Learned estimates of DFT results (not simulated directly):

La4MgGa3 (R-3m)
functional: ML-r²SCAN
lowest plasmon excitation energy: 12 eV